Ni₄BaB₄ [P4₂/n, #86] / ML-r2SCAN / TD: 475 K